Machine-learning estimates for known or invented materials (not simulated directly)

ML-r²SCAN+rVV10 run on Co7S12 in C2/m, monoclinic (remark: probably metallic, and in good metals electrons carry most of the heat) finished: minimum lattice thermal conductivity κ_min = 1.06 W/(m K)
ML-r2SCAN meta-GGA run on Lu3AsSeS in Pnnm, orthorhombic (remark: probably metallic, and in good metals electrons carry most of the heat) finished: minimum lattice thermal conductivity κ_min = 0.657 W/(m K)